# Values estimated by a neural network for materials that may not exist (not first-principles results)

[ML-DFT-r2SCAN] yttrium scandium iridium oxide (YSc17Ir6O36) (space group P1, No. 1): static permittivity = 16.5
[ML-DFT-r2SCAN] lithium actinium phosphide (Li3AcP9) (space group P21/c, No. 14): static permittivity = 13.2
[ML-PBEsol+U] aluminum copper ruthenium fluoride (AlCuRuF9) (space group P-1, No. 2): static permittivity = 5.77
[ML-r²SCAN+U and HSE06] SnCo3Zr2Ca3P9O36 (space group Pm, No. 6): static permittivity = 10.4
[ML-r²SCAN+U and HSE06] Li12Pu2IrO13 (space group R-3): static permittivity = 13.3
[ML-r²SCAN0] Al2ZrPrH3F10 (space group P1, No. 1): static permittivity = 7.5
[ML-DFT-r2SCAN] C12H18O7 (space group P-1, No. 2): static permittivity = 3.90
[ML-HSEsol] ZnNa2GeTe4 (space group I-4, No. 82): static permittivity = 9.5
[ML-r²SCAN+rVV10 and PBEsol+U] silver manganese indium selenide (AgMn2InSe4) (space group Pnn2, No. 34): static permittivity = 9.9
[ML-r²SCAN+U and HSE06] scandium manganese fluoride (ScMnF6) (space group R-3, No. 148): static permittivity = 7.0
[ML-r²SCANh] NaMg2Hg2B3Te4Se5 (space group P-1): static permittivity = 10.8
[ML-DFT-r2SCAN] MoTe2O6 (space group P41212, No. 92): static permittivity = 20.2
[ML-DFT-r2SCAN] Sc4Si17Hg2C13O16 (space group C2/c, No. 15): static permittivity = 10.3
[ML-DFT-r2SCAN] strontium iridium tantalum oxide (Sr2IrTaO6) (space group Imm2, No. 44): static permittivity = 20.4
[ML-r²SCAN+rVV10] cesium zirconium arsenide (Cs2ZrAs2) (space group Ibam, No. 72): static permittivity = 12.9
[ML-r²SCANh] La2O5Te (space group Aem2, No. 39): static permittivity = 14.8